Estimated by a model fitted to DFT

Q: What does surrogate DFT-HSE06 give for a substitutional Ge dopant neighboring a substitutional Ga dopant in cubic diamond (carbon) (remark: shallow levels aren't counted)?
A: The donor level (+/0) above E$_{v}$ is 2.21 eV.

Task: estimate the ML-estimated DFT-HSE06 result for Co at an interstitial site neighboring a Cu-on-Zr substitution in monoclinic zirconia (remark: shallow levels aren't counted).
Answer: donor level (+/0) above E$_{v}$ 1.7 eV

Q: What does estimated DFT-HSE06 give for interstitial O neighboring a Ga-on-O substitution in HZO (Pc, no. 7) (ordered alloy)?
A: The E$_{bind}$ for Ga$_\text{O}^{•••••}$ + O$_\text{i}^{×}$ ⇌ (Ga$_\text{O}$-O$_\text{i}$)$^{•••••}$ (energy released on pairing) is 1.14 eV.

Task: estimate the ML-estimated DFT-HSE06 result for a N-on-O substitution neighboring a Lu-on-Hf substitution in baddeleyite-type hafnium oxide.
Answer: E$_{bind}$ for neutral pair from neutral constituents (energy released on pairing) 1.63 eV

Q: What does ML-DFT-HSE06 give for Mn at an interstitial site neighboring a Sb-on-Ge substitution in zinc blende GeSi (F-43m, no. 216) (ordered alloy)?
A: The E$_{bind}$ for Sb$_\text{Ge}^{•}$ + Mn$_\text{i}^{×}$ + e⁻ ⇌ (Sb$_\text{Ge}$-Mn$_\text{i}$)$^{×}$ (energy released on pairing) is 0.25 eV.

Q: What does surrogate DFT-HSE06 give for interstitial In neighboring an Al-on-Ga substitution in CuAu-I ordered As$_{2}$GaIn (P-4m2, no. 115) (ordered alloy)?
A: The E$_{bind}$ for E$_{F}$ = E$_{v}$ + E$_{g}$/2 (energy released on pairing) is 0.17 eV.

Task: estimate the ML-estimated DFT-HSE06 result for Cu at an interstitial site neighboring an As-on-Si substitution in low quartz (silica) (remark: shallow levels aren't counted).
Answer: double donor level (2+/+) above E$_{v}$ 2.25 eV

Q: What does surrogate DFT-r2SCAN give for P hopping between interstitial positions in silicon carbide (F-43m, no. 216) (3C, 1- charge state)?
A: The migration barrier is 1.61 eV.

Task: estimate the ML-DFT-HSE06 result for V$_\text{Ge}$-mediated W$_\text{Ge}$ diffusion in germanium dioxide (P4$_{2}$/mnm, no. 136) (rutile, 2- charge state).
Answer: migration barrier 3.54 eV

Q: What does estimated DFT-HSE06 give for In hopping between interstitial positions in zinc oxide (P6$_{3}$mc, no. 186) (wurtzite, 1+ charge state)?
A: The migration barrier is 0.88 eV.

Q: What does ML-estimated DFT-HSE06 give for Na at an interstitial site neighboring a Cu-on-Ga substitution in ZB gallium arsenide?
A: The E$_{bind}$ for Cu$_\text{Ga}$′′ + Na$_\text{i}^{•}$ ⇌ (Cu$_\text{Ga}$-Na$_\text{i}$)′ (energy released on pairing) is 0.85 eV.

Q: What does ML-predicted DFT-HSE06 give for Br hopping between interstitial positions in silicon (Fd-3m, no. 227) (diamond-cubic, 1- charge state)?
A: The migration barrier is 1.21 eV.